Surrogate-model predictions

When migration of the Hf_Si–Vac_Si pair in SiC (silicon carbide) (P63mc) (4H, +4 charge state) is calculated with ML-r²SCAN, the migration barrier is 4.34 eV.

We ran surrogate HSE on migration of the Cu_Cd–Vac_Cd pair in CdTe (cadmium telluride) (F-43m) (zinc-blende, -3 charge state) and found that its migration barrier is 1.27 eV.

We ran estimated HSE on a defect pair of Na in an interstitial position and a Sr atom occupying a Hf lattice site (Na_i–Sr_Hf) in ferroelectric orthorhombic hafnia (remark: shallow levels aren't counted) and found that its trap level E_t − E_v (-1/-3) is 5.79 eV.

When Cu on Sn's site next to Ga on Sn's site in rutile SnO2 (P42/mnm) is calculated with ML-predicted HSE (remark: shallow levels aren't counted), the trap depth E_c − E_t (-2/-3) is 0.75 eV.

When migration of the Sn_Zn–Vac_Zn pair in ZnSe (zinc(II) selenide) (F-43m) (zinc-blende, -2 charge state) is calculated with ML-estimated r²SCAN, the migration barrier is 1.58 eV.

We ran ML-estimated r²SCAN on diffusion of interstitial Pd in WSe2 (tungsten diselenide) (P63/mmc) (bulk 2H, neutral) and found that its migration barrier is 1.03 eV.

We ran ML-predicted HSE on a defect pair of a Te atom occupying an O lattice site and a K atom occupying a Ga lattice site (Te_O–K_Ga) in InGaZnO4 (IGZO) (P2/m) (an ordered alloy) (remark: shallow levels aren't counted) and found that its trap level E_t − E_v (+3/+2) is 0.6 eV.

When a defect pair of a P atom occupying a Ca lattice site and a Mn atom occupying a Ca lattice site (P_Ca–Mn_Ca) in fluorite calcium fluoride is calculated with surrogate HSE (remark: shallow levels aren't counted), the trap depth E_c − E_t (+3/+1) is 6.18 eV.

We ran ML-r²SCAN on Ta migration by the interstitial mechanism in TiO2 (I41/amd) (anatase, charge +5) and found that its migration barrier is 2.29 eV.

We ran ML-estimated HSE on a vacancy of B next to interstitial K in cubic BAs (F-43m) (remark: shallow levels aren't counted) and found that its trap level E_t − E_v (+1/0) is 0.07 eV.

When Ca on Hf's site next to Sc on Hf's site in HfZrO4 (Pc) (an ordered alloy) is calculated with ML-HSE (remark: shallow levels aren't counted), the trap depth E_c − E_t (+1/0) is 4.88 eV.

We ran estimated HSE on Co migration by the interstitial mechanism in YF3 (Pnma) (orthorhombic, charge +2) and found that its migration barrier is 1.68 eV.